Estimated by a model fitted to DFT

* alpha-aluminium oxide, pair made of Ca replacing Al and F replacing O: estimated hybrid DFT (HSE06) E_bind for Ca_Al[0] + F_O[+1] -> (Ca_Al–F_O)[+1] (energy released on pairing) 0.63 eV
* β-Ga2O3 (space group C2/m), Zr on Ga's site next to interstitial Cu: ML-estimated hybrid DFT (HSE06) E_bind for E_F = E_v + E_g/2 (energy released on pairing) -0.26 eV
* 2H-aluminum nitride, pair made of In replacing Al and interstitial Li: surrogate hybrid DFT (HSE06) E_bind for E_F = E_v + E_g/2 (energy released on pairing) 0.08 eV
* 4H-silicon carbide, pair made of B replacing C and Mg replacing Si: ML-estimated hybrid DFT (HSE06) E_bind for B_C[0] + Mg_Si[+1] -> (B_C–Mg_Si)[+1] (energy released on pairing) 1.51 eV
* zinc-blende SiGe (space group F-43m), interstitial Fe next to interstitial Li, an ordered alloy: estimated hybrid DFT (HSE06) E_bind for Fe_i[+1] + Li_i[+1] -> (Fe_i–Li_i)[+2] (energy released on pairing) -0.14 eV
* beta-silicon nitride (space group P63/m), pair made of Be replacing Si and the Si vacancy: ML-predicted hybrid DFT (HSE06) E_bind for neutral defects (energy released on pairing) 1.79 eV
* hafnon (hafnium orthosilicate), pair made of Mg replacing Si and Mg replacing Si: surrogate hybrid DFT (HSE06) E_bind for p-type limit, E_F = E_v (energy released on pairing) 0.68 eV
* monoclinic zirconium oxide, pair made of I replacing O and interstitial Be: surrogate hybrid DFT (HSE06) E_bind for I_O[-1] + Be_i[-2] -> (I_O–Be_i)[-3] (energy released on pairing) 0.52 eV
* HfO2 (space group Pca21), Fe on Hf's site next to Lu on Hf's site: ML-hybrid DFT (HSE06) E_bind for Fermi level at the host's own trapped hole's level (energy released on pairing) 0.22 eV
* 2H-WSe2 (space group P63/mmc), Si on Se's site next to Ta on W's site: surrogate hybrid DFT (HSE06) E_bind for Si_Se[-1] + Ta_W[-1] -> (Si_Se–Ta_W)[-2] (energy released on pairing) -0.7 eV
* diamond-cubic germanium (space group Fd-3m), pair made of a substitutional B atom and interstitial Fe: ML-hybrid DFT (HSE06) E_bind for p-type limit, E_F = E_v (energy released on pairing) 0.47 eV
* wurtzite gallium(III) nitride, pair made of F replacing N and Na replacing Ga: estimated hybrid DFT (HSE06) E_bind for F_N[+2] + Na_Ga[-2] -> (F_N–Na_Ga)[0] (energy released on pairing) 2.99 eV
* HfZrO4 (space group Pc), Na on Zr's site next to interstitial Zr, an ordered alloy: ML-predicted hybrid DFT (HSE06) E_bind for neutral defects (energy released on pairing) 10.7 eV
* alpha-quartz silicon dioxide (space group P3221), pair made of Ga replacing Si and interstitial H: ML-estimated hybrid DFT (HSE06) E_bind for neutral defects (energy released on pairing) 6 eV
* zinc-blende indium(III) phosphide, pair made of As replacing In and Ge replacing In: ML-estimated hybrid DFT (HSE06) E_bind for neutral defects (energy released on pairing) 0.13 eV
* diamond cubic Si (space group Fd-3m), Ag on Si's site next to Sn on Si's site: ML-estimated hybrid DFT (HSE06) E_bind for Ag_Si[+1] + Sn_Si[0] -> (Ag_Si–Sn_Si)[+1] (energy released on pairing) 0.34 eV